Neural-network predictions for real and hypothetical materials (not calculations):

[ML-r2SCAN + SOC] CsLiPbF6 (P-31c): spin-splitting parameter α of the conduction band = 0.0000 eV Å
[ML-r2SCAN + SOC] SrZn(SbO4)F (C2/c): spin-splitting parameter α of the conduction band = 0.0000 eV Å
[ML-r2SCAN + SOC] LiSiTaO5 (#14): spin-splitting parameter α of the conduction band = 0.0000 eV Å
[ML-r2SCAN + SOC] Cu3PSe2S2 (#31): spin-splitting parameter α of the conduction band = 0.1082 eV Å
[ML-r2SCAN + SOC] MnTcO4I (#12): spin-splitting parameter α of the conduction band = 0.0000 eV Å
[ML-r2SCAN + SOC] RbTlFe2F8 (I-4): spin-splitting parameter α of the conduction band = 0.1127 eV Å
[ML-r2SCAN + SOC] FeCN3H6Br3 (#1): spin-splitting parameter α of the conduction band = 0.1066 eV Å
[ML-r2SCAN + SOC] RbNaHfF6 (#163): spin-splitting parameter α of the conduction band = 0.0000 eV Å
[ML-r2SCAN + SOC] Ba4PI5 (C2/m): spin-splitting parameter α of the conduction band = 0.0000 eV Å
[ML-r2SCAN + SOC] Cd3RhH4 (#63): spin-splitting parameter α of the conduction band = 0.0000 eV Å
[ML-r2SCAN + SOC] Cs2ZnAsH (#11): spin-splitting parameter α of the conduction band = 0.0000 eV Å
[ML-r2SCAN + SOC] CaScCsSe3 (C2/m): spin-splitting parameter α of the conduction band = 0.0000 eV Å
[ML-r2SCAN + SOC] LaTaInGe4SbO16 (I-4m2): spin-splitting parameter α of the conduction band = 0.0701 eV Å
[ML-r2SCAN + SOC] Na5AgP6O18 (#1): spin-splitting parameter α of the conduction band = 0.0482 eV Å
[ML-r2SCAN + SOC] In6Al6SbAs11 (#1): spin-splitting parameter α of the conduction band = 0.1114 eV Å
[ML-r2SCAN + SOC] InAtBr2 (#2): spin-splitting parameter α of the conduction band = 0.0000 eV Å